Properties predicted by machine learning for possibly hypothetical materials:

We ran ML-r2SCAN+rVV10 on In2Ga9Cu6Ni10Ge5 (P-62m) and found that its heat of formation is -0.21 eV atom⁻¹. When the (01-11) face of Hf3CoP13S37 (P3m1) (from the bulk band edges) is calculated with ML-HSE, the ionization potential (IP) is 6.67 eV. When Si0.94Al0.06O1.457N0.342 glass is calculated with an ML model of a learned potential, the mass density is 2.43 g/cm^3. We ran ML-r²SCAN on Sc3Rh2BSn3 (P-62m) and found that its plasma frequency is 3.02 eV. When Ge at infinite dilution in Au (R-3m) is calculated with ML-r2SCAN+rVV10, the dissolution energy from the elemental solute is 0.62 eV. When the (001) face of GeO2 (P4_12_12) (from the bulk band edges) is calculated with ML-r²SCAN, the ionization potential (IP) is 10.02 eV. When Ba2ZrSe4 (P42/ncm) is calculated with ML-r²SCAN, the estimated energy band gap is 0.77 eV. We ran ML-r²SCAN on CaRe2Ge2 (I4/mmm) and found that its plasma frequency is 3.48 eV. When Fe in the Ir matrix (T = 900 K) is calculated with ML-r²SCAN, the ΔG_seg at grain boundaries is -0.15 eV. When the (210) surface of GaSb3O9 (Pmc21) is calculated with ML-r²SCAN, the ionization potential (IP) is 7.48 eV. We ran ML-r²SCAN on Zr in Mo at 400 K and found that its ΔG_seg at grain boundaries is -0.67 eV. We ran ML-r²SCAN on the (101) surface of Na4SiO4 (P-1) and found that its ionization potential (IP) is 4.21 eV. When CaZrGe2O7 (C2) is calculated with ML-HSE, the optical permittivity ε_opt is 3.25. We ran ML-r2SCAN+rVV10 on P-3m1 Co2AlSi2(11-20) on R-3 Y6WO12(10-11), fit 2 (remark: this method failed a lab check) and found that its work of separation is 1.49 J m⁻². We ran ML-r²SCAN on GaPuO4 (P4/mmm) and found that its CBM effective mass is 2.56 m_0. When Fe2Se6O21 (R-3m) is calculated with ML-r²SCAN, the optical permittivity ε_opt is 3.49. We ran ML-r²SCAN on the (100) face of VGa (P2_13) and found that its electron work function is 4.16 eV. When a pair of Hg_Ba and Ba_Hg antisite defects in Ba2Ag6HgBiSb2 (Immm) (charge: 0) is calculated with ML-r²SCAN, the formation energy of a close antisite pair is 1.58 eV. We ran ML-r²SCAN on 52SrO·26MgO·22SiO2 glass (remark: a learned potential made the glass) and found that its formation energy per atom is -3.07 eV atom⁻¹. We ran ML-r²SCAN on the (110) face of NaZr9ScInN10 (P4/m) and found that its surface energy per unit area is 1.28 J m⁻². When the (031) face of Hf2RuAl (Amm2) is calculated with ML-r²SCAN, the surface energy per unit area is 1.90 J m⁻². When In5As2 (C2/c) is calculated with ML-r2SCAN+rVV10, the estimated energy band gap is 0.00 eV. When a Zr3Si gate on a-ZrO2 is calculated with ML-r²SCAN (remark: a learned potential made the glass; this method failed a lab check), the gate electrode EWF is 3.69 eV. When P4/nmm ThOTe(001) on I4/mmm TiH2(101) is calculated with ML-r2SCAN+rVV10 (remark: this method failed a lab check), the work of separation is 0.60 J m⁻².